Properties predicted by machine learning for real and hypothetical materials:

[ML-HSE06 + SOC] InP/In0.4375Al0.1875Ga0.375As0.375P0.625 on InP0.25Sb0.75(001) (remark: this method failed a lab check): barrier height for holes going from the first layer to the second layer = -0.2 eV
[ML-HSE06 + SOC] In0.125Al0.3125Ga0.5625N/In0.0625Ga0.9375N heterostructure grown on GaN(10−10) (remark: this method failed a lab check): barrier height for holes going from the first layer to the second layer = -0.2 eV
[ML-HSE06 + SOC] In0.5625Al0.4375As/InSb heterostructure grown on GaSb(110) (remark: this method failed a lab check): barrier height for holes going from the first layer to the second layer = -1.1 eV
[ML-HSE06 + SOC] GaAs/Al0.625Ga0.375As on Ge(110) (remark: this method failed a lab check): barrier height for holes going from the first layer to the second layer = 0.4 eV